Approximate values from a learned model for possibly hypothetical materials (not calculations):

P63/mmc Re(0001) on P63/mmc Ti2AlC(0001) was studied in ML-r2SCAN+rVV10, where its d_min (film–substrate) equals 2.6 Å.

Within ML-r2SCAN, orthorhombic Sc3RuPt2 [Ibam] is found to have a lowest bulk plasmon energy of 12 eV.